# Output of a DFT surrogate (not calculations)

A substitutional arsenic impurity at the selenium site (AsSe) in La$_2$O$_2$Se (space group P$\bar{3}$m1, trigonal) (at the chemical potential limit most favorable to the defect) was studied in ML-r2SCAN with HSE06 band edges (remark: further charges may be stable), where its E$_{form}$ (E$_F$ at midgap) equals 0.33 eV.

Within ML-r2SCAN with hybrid band edges, a GaN channel with an a-Pr$_2$Zr$_2$O$_7$ dielectric (remark: a learned potential made the glass; this method failed a lab check; 4f levels left out) is found to have a conduction-band offset ΔE$_c$ (Pr$_2$Zr$_2$O$_7$ relative to GaN) of 1.57 eV.

Within ML-r2SCAN+rVV10, a tetragonal MnF$_2$ (100)/cubic ZnGa$_2$O$_4$ (110) stack, lattice match 4 (remark: this method failed a lab check) is found to have a work of separation of 1.40 J m⁻².

the BaTiO$_3$/CaTiO$_3$ interface, (001) orientation, at the in-plane lattice constant of KNbO$_3$ was studied in an ML model of a dielectric-dependent hybrid with spin–orbit coupling (remark: this method failed a lab check), where its conduction band discontinuity ΔE$_c$ (positive if higher in CaTiO$_3$) equals 0.32 eV.

Fd-3m PrPt2(100) on Fm-3m Cl(111) was studied in ML-r2SCAN+rVV10 (remark: this method failed a lab check), where its work of separation equals 2.66 J m⁻².

Within ML-DFT (r2SCAN), ZrNb$_2$Pb (space group P4$_2$/mmc, tetragonal) is found to have a predicted bandgap energy of 0.00 eV.

the AlP$_{0.0625}$As$_{0.9375}$/In$_{0.3125}$Al$_{0.5}$Ga$_{0.1875}$As interface, (001) orientation, at the in-plane lattice constant of In$_{0.4375}$Ga$_{0.5625}$P was studied in ML-HSE06 with spin–orbit coupling (remark: this method failed a lab check), where its valence band discontinuity ΔE$_v$ (positive if higher in AlAs$_{0.9375}$P$_{0.0625}$) equals -0.44 eV.

Pm-3m Ti3InN(100) on Fm-3m YSe(100) was studied in ML-r2SCAN+rVV10 (remark: this method failed a lab check), where its work of separation equals 1.66 J m⁻².